Learned estimates of DFT results for real and hypothetical materials (not calculations)

1. ZnMn2O4 (No. 4): ML-r²SCAN+U hole mass 3.5 m_e
2. MoN2 (P6422): ML-r²SCAN, without spin-orbit coupling, averaged at 300 K, over all directions mean hole mass 0.68 mₑ
3. Ca2MgP2 (No. 36): ML-r²SCAN+rVV10 hole mass 0.75 m_e
4. CsNb3BrCl9 (No. 9): ML-r²SCAN+rVV10 hole mass 8.2 m_e
5. Ag2Cr3NbS8 (C2): ML-r2SCAN meta-GGA hole mass 0.96 m_e
6. BeAl2SnN4 (P-1): ML-r2SCAN meta-GGA hole mass 1.40 m_e
7. La7Y5Nb4O28 (No. 6): ML-r2SCAN meta-GGA hole mass 4.5 m_e
8. ordered Ba0.75Sr0.25SnO3 (No. 10): ML-r2SCAN meta-GGA hole mass 2.21 m_e
9. BaBiHfO4Cl (No. 14): ML-r²SCAN+rVV10, averaged at 300 K mean hole mass 2.49 mₑ
10. K4Bi3SbO12 (No. 146): ML-r2SCAN meta-GGA hole mass 15.0 m_e
11. Rb2ZnBr4 (No. 225): ML-r²SCAN+rVV10 hole mass 1.53 m_e
12. KCdPdF5 (No. 74): ML-r2SCAN meta-GGA hole mass 1.35 m_e
13. ordered Ba0.75Sr0.25MgO3 (No. 25): ML-r²SCAN+U hole mass 2.55 m_e
14. Cd2ZnS3 (No. 44): ML-HSE06 with spin-orbit coupling where it matters, averaged at 300 K, over all directions mean hole mass in HSE06 0.77 mₑ
15. Ba6HfO8 (No. 225): ML-r2SCAN meta-GGA hole mass 1.56 m_e
16. RuMo2S4 (P-1): ML-r2SCAN meta-GGA hole mass 1.08 m_e
17. In2(HIO3)3 (No. 176): ML-r2SCAN meta-GGA hole mass 7.3 m_e
18. KNaTaOF5 (No. 129): ML-r2SCAN meta-GGA hole mass 13.1 m_e
19. CaPbSe2 (R-3m): ML-r²SCAN+rVV10 hole mass 0.39 m_e
20. Rb3YbSi2O7 (No. 194): ML-r2SCAN meta-GGA hole mass 8.4 m_e
21. ThSiO4 (P21/c): ML-r2SCAN meta-GGA hole mass 2.81 m_e
22. SrYCuS3 (Cmcm): an ML model of a calculation of effective masses (r²SCAN on HSE06's structure, without spin-orbit coupling) mean hole mass 1.18 mₑ
23. Zn2H8C3S2BrO (No. 156): ML-r²SCAN+rVV10 hole mass 3.9 m_e
24. Y3Ag3HfSe8 (R-3m): ML-r²SCAN+rVV10 hole mass 0.51 m_e
25. Y25VO40 (No. 5): ML-r2SCAN meta-GGA hole mass 9.2 m_e
26. RbKPbBr6 (No. 149): ML-r²SCAN+rVV10 hole mass 10.0 m_e
27. KBe2B2O4(BO3) (No. 31): ML-r2SCAN meta-GGA hole mass 7.1 m_e
28. Si3Te6CS14 (No. 1): ML-r²SCAN+rVV10 hole mass 1.76 m_e
29. CsYF4 (No. 63): ML-r2SCAN meta-GGA hole mass 8.5 m_e
30. Sm2UAg2WO10 (No. 14): ML-r²SCAN+rVV10 hole mass 4.8 m_e
31. AgRhS2 (P21/m): ML-HSE06 with spin-orbit coupling where it matters, averaged at 300 K, over all directions mean hole mass in HSE06 1.37 mₑ
32. Pa2TaTl2V4Ge2O22 (No. 2): ML-r2SCAN meta-GGA hole mass 24.0 m_e